Output of a DFT surrogate for real and hypothetical materials (not calculations)

With ML-r2SCAN+U, we obtain for POF (space group P21) (at 300 K) a k$_{L}$ (no isotope scattering) of 2.06 W/mK. With ML-r2SCAN+rVV10 with HSE06 band edges, we obtain for the half-Heusler NdPdBi(110)/orthorhombic BaCl$_{2}$(001) interface, fit 3 (remark: 4f levels left out) a band offset VBM(NdPdBi) − VBM(BaCl$_{2}$) of 4.60 eV. Calculations on a NbNi$_{3}$ contact to In$_{2}$AsP(110) with ML-r2SCAN with HSE06 band edges (remark: this method failed a lab check) yield an n-type SBH of -0.09 eV. With ML-r2SCAN+rVV10 with HSE06 band edges, we obtain for the monoclinic Ga$_{2}$Se$_{3}$(010)/rhombohedral CaCO$_{3}$(10$\bar{1}$4) interface a band offset VBM(Ga$_{2}$Se$_{3}$) − VBM(CaCO$_{3}$) of 2.50 eV. With ML-r²SCAN, we obtain for amorphous Mg39Si33B28 oxide (remark: a learned potential made the glass) an ε$_{s}$ of 6.12. Calculations on P63mc AlN(10-10) on I-42d CuGaS2(101) with ML-r2SCAN+rVV10 (remark: this method failed a lab check) yield a work of separation per unit area of 1.21 J/m². With ML-HSE06 on a learned potential's paths, we obtain for magnesium vacancy diffusion in MgNa$_{2}$SnTe$_{4}$ (space group C2) (ion charge: 1, path: the easiest) a migration energy of 0.69 eV. Calculations on amorphous Sn25Se56Te19 with ML-r2SCAN+rVV10 (remark: a learned potential made the glass) yield a volumetric mass density of 5.08 g cm⁻³.